Estimates, from a fitted model

# ML-estimated linear thermal expansivity [ppm/K]; ML-estimated volume per atom [Å³]; ML-estimated melting point [kelvin]; ML-estimated highest Raman-active frequency [cm⁻¹]
Mn6K2O7 (P4_2nm) | 14.7, 13.7, 1500, 520
Rh3Si2 (P6_3/mmc) | 10.8, 13.3, 1800, 420
MoMgSeS2 | 9.8, 18.8, 1400, 440
TcTiNbSi | 7.9, 15.1, 2200, 390
RbBa3Ge23 (Pm-3n) | 14.6, 23, 920, 250
GdMnC5F2O5 | 10.4, 14.6, 1000, 1800
Mn3O8N2 | 18.2, 11.9, 940, 1300
RbTb(CO3)2 | 19.3, 13.8, 1300, 1500
Mn5Rb3O16 | 28.1, 16.0, 740, 900
K0.3Mg0.7 | 33.1, 33, 690, 250
Sc0.9In0.1BO3 (R-3c) | 5.1, 10.2, 1800, 1300
NbTi3Pr3O10F6 | 9.8, 13.0, 1600, 900
Rh0.9Tc0.1 | 8.4, 13.8, 2000, 240
Lu4Sn3O12 (R-3) | 9.0, 12.3, 2300, 750
Ta2SeC | 9.1, 15.2, 2200, 620
Cu2NF | 16.8, 12.1, 840, 770
Ga7Ca2As3O20 | 6.7, 12.0, 1600, 960
TlAs | 7.9, 29, 710, 180
Rh2SeAl | 11.7, 15.0, 1600, 360
In5AgO8 | 8.4, 13.3, 1800, 660
Y5SiB2 | 10.0, 23, 1600, 450
IrCsF5 | 25.0, 17.4, 680, 660
V0.75Ta0.25N0.94 | 8.0, 9.5, 2600, 590
Be0.9Sr0.1S | 9.5, 15.8, 1900, 630
HfO0.9312S0.0288 | 8.0, 12.6, 2800, 550
Li0.43Mg0.57 | 35.8, 21, 680, 350
RbYb(WO4)2 | 10.2, 13.5, 1700, 940
Mn0.94Mo0.06B2 | 8.1, 8.0, 2100, 890
Ce3Br2 (P4/mbm) | 18.7, 31, 1300, 150
KGdS2O8 | 16.1, 13.1, 1100, 1200
AgHfInC | 10.8, 16.5, 1600, 540
Ge0.4Sn0.6C | 4.0, 14.3, 1400, 770